README: all listed values are machine-learned estimates of what the stated method would give and should not be cited as calculations or measurements. Some random noise has been added.

With the ML-predicted r2SCAN functional, the interface segregation energy (referenced to the dopant inside the semiconductor, negative if the best interface site attracts it) for the IrGe/Ge(110) heterointerface hosting N occupying one Ge site (remark: an idealized interface) works out to -0.5 eV.
The ML-predicted r2SCAN functional places the segregation energy (energy change on moving the dopant from inside the semiconductor to its most stable interface site) for one Ti atom in an interstitial position at the interface that Ge(001) forms with Pt (remark: an idealized interface) at -3.0 eV.
The ML-predicted r2SCAN value of the relaxed adhesion energy (work per area to split the interface, minimized over which surface keeps the impurity) for the Au(111)/rhombohedral oxyfluoride-type YOF(0001) interface with F at 4.0 atoms per nm² (remark: not checked against measurements) is 0.31 J/m2.
The ML-predicted HSE06 functional places the interstitial-to-cluster binding energy for a vacancy with two Te on neighbouring lattice sites in germanium after capturing one Cr atom in an interstitial position (remark: all defects neutral) at 2.1 eV.
For Os(0001) deposited over 12.6 atoms/nm² of S on β-YF3-type YF3(001) (remark: this method failed a lab check: a work of adhesion's change between two substrates), the ML-predicted r2SCAN+rVV10 relaxed work of separation (impurity left on the energetically preferred surface) is 0.56 J/m2.
In this work, the relaxed interfacial work of separation for the Au(001)/CuAl2-type Ni2B(112) stack with 2.4 atoms/nm² of Zr between the layers (remark: this method has passed no lab check, and failed one on pairs that react) at the ML-predicted r2SCAN+rVV10 level is 3.0 J/m².
[ML-predicted HSE06] The defect-pair binding energy (all species neutral, positive for attraction) for one Ta atom in an interstitial position and Ag at a site normally held by Y on neighbouring sites in Y2O3 is about 6.8 eV.
For the Si_N substitutional defect adjacent to Se occupying one N site in BN (P63/mmc), the binding energy (drop in energy from two distant neutral defects to one neutral pair) at the ML-predicted HSE06 level of theory is 4.01 eV.
Result for a substitutional In atom at the GdSi2/Ge(001) interface (remark: an idealized interface), ML-predicted r2SCAN level, interface segregation energy: -1.1 eV.
With ML-predicted r2SCAN, the interface segregation energy (referenced to the dopant inside the semiconductor, negative if the best interface site attracts it) for Te occupying one Ge site located at the Ge(111)/V3Pt (relaxed from COD 1538794) boundary (remark: an idealized interface) is about -2.2 eV.
The ML-predicted HSE06 number for the pair binding energy (neutral charge states, negative if unbound) of the nearest-neighbour pair of substitutional S on the O site and Pd at an interstitial site in SiO2 is 0.8 eV.
